# Values estimated by a neural network for real and hypothetical materials

[ML-r2SCAN+rVV10] amorphous In58Ga22Se20 oxide (remark: a learned potential made the glass): formation energy E_f = -1.78 eV/atom
[an ML model of a learned potential] amorphous Si20.9Al17.8O46.5N14.7: density = 2.71 g cm⁻³